Properties predicted by machine learning (not simulated directly)

| Compound | Method | Remark | Barrier height Φ_Bn [eV] |
|---|---|---|---|
| film of Mg (0001) on c-BN (100) | ML-r2SCAN+rVV10 with HSE06 band edges | this method failed a lab check | 2.87 |
| film of CaAg (010) on NaMgF₃ (001) | ML-r2SCAN+rVV10 with HSE06 band edges | this method failed a lab check | 1.71 |
| film of CuS (0001) on InGaO₃ (0001) | ML-r2SCAN+rVV10 with HSE06 band edges | this method failed a lab check | -0.26 |
| film of Ag (111) on AlSb (100), coincidence cell 2 | ML-r2SCAN+rVV10 with HSE06 band edges | this method failed a lab check | 1.08 |